ML-DFT (r2SCAN) gives intermetallic TmPdGa [Pnma] a plasmonic quality −ε1/ε2 at 633 nm of 0.47. ML-DFT (r2SCAN) predicts that UNiGe₂ (uranium nickel germanide) [P4/nmm] has an interband ε2 (1.5 eV) of 27.4. ML-DFT (r2SCAN) predicts that Y₅AlCr₂N₅ (yttrium aluminum chromium nitride) [P3̄m1] has a volume of 14.9 Å³/atom. ML-DFT (r2SCAN) predicts that intermetallic Y₄Zr₆Al₉Pd₅ [C2/m] has a resistivity times mean free path along best axis of 20.2 ×10⁻¹⁶ Ω m². ML-DFT (r2SCAN) gives intermetallic MgAg₉In₂ [P4/mmm] a states at Fermi level of 0.274 per eV per atom. ML-DFT (r2SCAN) gives HfTi₃Sn₂C₂ (hafnium titanium tin carbide) [P3m1] a mean interband ε2 from 800 to 2500 nm of 25.3. ML-r2SCAN+U predicts that GeMnO₆Te [P3̄1c] (at a temperature of 300 K) has a lattice thermal diffusivity of 4.0 mm²/s. ML-r2SCAN+rVV10 and r2SCAN gives LiBa₂GaS₄ (lithium barium gallium sulfide) [P2₁/m] a total infrared intensity of 2716 km/mol. ML-DFT (r2SCAN) predicts that intermetallic V₄Nb₃Mn [P4/mmm] has a lowest plasmon of 10.7 eV. ML-DFT (r2SCAN) gives La₃Rh₈Sb (lanthanum rhodium antimonide) [R3m] an interband ε2 (1.5 eV) of 40.5. ML-DFT (r2SCAN) gives intermetallic YSn₄ [I4/m] an elastic constant (C66) of 24.3 GPa. ML-DFT (r2SCAN) gives intermetallic Sc₂Ga₃Pt₃ [P6₃/mmc] a states at the Fermi level of 0.403 per eV per atom. ML-DFT (r2SCAN) gives BaMn₆Pd₆YZr₂ [P1̄] a resistivity times mean free path along worst axis of 51 ×10⁻¹⁶ Ω m². ML-DFT (r2SCAN) gives intermetallic V₅Mo₃ [P4/mmm] a resistivity times mean free path along worst axis of 8.5 ×10⁻¹⁶ Ω m². ML-DFT (r2SCAN) gives intermetallic MgZn₄Ga₃ [C2/m] a longitudinal sound speed of 3.77 km/s. ML-DFT (r2SCAN) gives Sc3Cu12Sn4Te22 [I-42m] a Young's modulus of 46.3 GPa. ML-DFT (r2SCAN) gives Ta2FeNiSn2 [R3m] a largest longitudinal e of 1.57 C/m². ML-DFT (r2SCAN) predicts that intermetallic NiV₄ [I4/m] has a size of the spin polarisation at Fermi level of 1.2 %. ML-DFT (r2SCAN) predicts that a (0001)-oriented Ag₂F₆Ge surface [P3̄m1] has a filled surface states above valence top of 0.159 eV. ML-DFT (r2SCAN) gives La₂CuS₄ (lanthanum copper sulfide) [Cmc2₁] a magnetisation of 0.015 T. ML-r2SCAN+rVV10 gives GeNa₂O₅Zr [P1̄] a density of 4.15 g/cm³. ML-hybrid DFT (HSE06) gives K₃GaSb₂ (potassium gallium antimonide) [Ibam] an estimated least direct gap of 1.31 eV. ML-DFT (r2SCAN) predicts that Hf10Co13C18 [I-43m] has a bulk over shear modulus of 1.71. ML-DFT (r2SCAN) predicts that LaOs₂B₂ (lanthanum osmium boride) [Fddd] has an interband ε2 (1 eV) of 19.0.